# ML estimates for known or invented materials (not simulated directly)

According to ML-r2SCAN+D3, amorphous As12Ge9Te79 (remark: a learned potential made the glass) has a formation energy of 0.1 eV/atom.
According to ML-DFT (r2SCAN), a-Si$_{29.7}$La$_{6.5}$O$_{52.9}$N$_{10.8}$ (remark: a learned potential made the glass) has a formation energy of -2.7 eV/atom.
According to ML-DFT (r2SCAN), a-Ta$_{17.81}$Si$_{13.6}$Ca$_{0.97}$O$_{57.48}$N$_{10.14}$ (remark: a learned potential made the glass) has a formation energy of -2.6 eV/atom.
At the ML-r2SCAN+D3 level, a-Se-S-As-Si (11 at.% S, 5 at.% As and 5 at.% Si, balance Se) (remark: a learned potential made the glass) shows a formation energy of 0.0 eV/atom.
According to ML-DFT (r2SCAN), amorphous As62Mg38 oxide (remark: a learned potential made the glass) has a formation energy of -2.3 eV/atom.
According to ML-DFT (r2SCAN), amorphous Si88Sc8La4 oxynitride with 14% N (remark: a learned potential made the glass) has a formation energy of -2.7 eV/atom.
At the ML-r2SCAN+D3 level, a-Se-Te-Sb-Ga (31 at.% Te, 11 at.% Sb and 7 at.% Ga, balance Se) (remark: a learned potential made the glass) shows a formation energy of -0.1 eV/atom.
According to ML-r2SCAN+D3, a-Ge-Se-Si (37 at.% Se and 16 at.% Si, balance Ge) (remark: a learned potential made the glass) has a formation energy of -0.1 eV/atom.
At the ML-DFT (r2SCAN) level, a-Si-Mg-O (cation ratio Si:Mg = 83:17) (remark: a learned potential made the glass) shows a formation energy of -2.9 eV/atom.
According to ML-DFT (r2SCAN), amorphous Si45Al36Y13Ta6 oxide (remark: a learned potential made the glass) has a formation energy of -3.1 eV/atom.
According to ML-DFT (r2SCAN), amorphous Si53Sc33Al14 oxide (remark: a learned potential made the glass) has a formation energy of -3.2 eV/atom.
At the ML-r2SCAN+D3 level, a-Te-Ga-As (10 at.% Ga and 2 at.% As, balance Te) (remark: a learned potential made the glass) shows a formation energy of 0.0 eV/atom.